Estimated by a model fitted to DFT

Fm-3m ThO2(110) on R-3c Cr2O3(01-12); surrogate r²SCAN+rVV10; work of separation: 1.41 J/m²
Sb₂Te₂Se (0001) (R-3m) with an Ag₂SiO₃ (001) (P2₁2₁2₁) overlayer; surrogate r²SCAN+rVV10; work of separation: 0.54 J/m²
La (0001) (P6₃/mmc) with a Re (10-11) (P6₃/mmc) overlayer; surrogate r²SCAN+rVV10; work of separation: 3.41 J/m²
Ni (001)/C54-structured TiSi₂ (111); surrogate r²SCAN+rVV10 (remark: this method has passed no lab check, and failed one on pairs that react); work of separation: 4.73 J/m²
InPS₄ (100) (I-4) with a K₂Se (111) (Fm-3m) overlayer; surrogate r²SCAN+rVV10; work of separation: 0.28 J/m²
BaNb₇O₉ (001) (P4/mmm) with a CoSi (100) (P2₁3) overlayer; surrogate r²SCAN+rVV10; work of separation: 1.69 J/m²
I4/mmm La2BiO2(101) on P-3m1 Hf2N2S(0001); surrogate r²SCAN+rVV10 (remark: this method failed a lab check: work of separation); work of separation: 1.11 J/m²
Ca (111) (Fm-3m) with a Co₂FeAl (100) (Fm-3m) overlayer; surrogate r²SCAN+rVV10; work of separation: 2.6 J/m²
ScGe (010) (Cmcm) with an YSi₂ (103) (I4₁/amd) overlayer; surrogate r²SCAN+rVV10; work of separation: 1.76 J/m²
I4/mmm MoSi2(001) on Pnma Ca3SiO(001); surrogate r²SCAN+rVV10 (remark: this method failed a lab check: work of separation); work of separation: 1.51 J/m²
CuCrO₂ (11-20) (R-3m) with a LiO (10-12) (P6₃/mmc) overlayer; surrogate r²SCAN+rVV10; work of separation: 1.98 J/m²
BaMg₂P₂ (0001) (P-3m1) with an AcH₂ (110) (Fm-3m) overlayer; surrogate r²SCAN+rVV10 (remark: this method failed a lab check: work of separation); work of separation: 0.97 J/m²
Ti (10-10) (P6₃/mmc) with a MoB (001) (I4₁/amd) overlayer; surrogate r²SCAN+rVV10; work of separation: 4.99 J/m²
As₂Se₃ (010) (P2₁/c) with a PdCoO₂ (0001) (R-3m) overlayer; surrogate r²SCAN+rVV10 (remark: this method failed a lab check: work of separation); work of separation: 2.37 J/m²
PdGa (110) (P2₁3) with a V₃Ge (110) (Pm-3n) overlayer; surrogate r²SCAN+rVV10; work of separation: 4.73 J/m²
Pmmn Cu3Sn(021) on R-3m Sb(0001); surrogate r²SCAN+rVV10; work of separation: 0.82 J/m²
ZnPdF₆ (0001) (R-3) with a FeAl₃Si₂ (110) (Pbcn) overlayer; surrogate r²SCAN+rVV10 (remark: this method failed a lab check: work of separation); work of separation: 4.97 J/m²
P6/mmm YbSi2(11-20) on Fm-3m CaO(100); surrogate r²SCAN+rVV10 (remark: this method failed a lab check: work of separation); work of separation: 0.83 J/m²
AgCoO₂ (10-10) (P6₃/mmc) with a PdCu₃ (110) (Pm-3m) overlayer; surrogate r²SCAN+rVV10 (remark: this method failed a lab check: work of separation); work of separation: 1.68 J/m²
Ag₃AsS₃ (11-20) (R3c) with a TaN (11-20) (P-62m) overlayer; surrogate r²SCAN+rVV10 (remark: this method failed a lab check: work of separation); work of separation: 0.69 J/m²
W (111) (Im-3m) with a La (0001) (P6₃/mmc) overlayer; surrogate r²SCAN+rVV10; work of separation: 3.37 J/m²
C2/m TaSb2(001) on I-42d CaGeN2(110); surrogate r²SCAN+rVV10 (remark: this method failed a lab check: work of separation); work of separation: 2.4 J/m²
Ir (001)/AlN (11−20); surrogate r²SCAN+rVV10 (remark: this method failed its lab check); work of separation: 3.13 J/m²
R32 Ni3Se2(11-20) on Pm-3m YPt3(100); surrogate r²SCAN+rVV10; work of separation: 3.33 J/m²